Estimates from a network trained on simulations (not calculations):

According to ML-DFT (r2SCAN), the nitrogen–carbon anti-site defect pair in C23H38N2O (No. 5) (charge: 0) has an energy to exchange two nearby atoms of 0.02 eV.